Estimates, from a fitted model

The tabulated ML-estimated direct bandgap of Li₂P₂PbO₇ is 5.18 eV. B₀.₈N₀.₂ is known to have a room-temperature ML-estimated direct energy gap of 3.37 electronvolts.